Estimated by a model fitted to DFT

cubic LaS(100) on a rhombohedral NaHF2(01-12) substrate was studied in ML-estimated r²SCAN+rVV10 (remark: this method failed a lab check: work of separation), where its work of separation equals 0.6 J/m².
tetragonal TiGa3(001) on a rhombohedral Sr2NBr(10-11) substrate was studied in ML-estimated r²SCAN+rVV10 (remark: this method failed a lab check: work of separation), where its work of separation equals 0.7 J/m².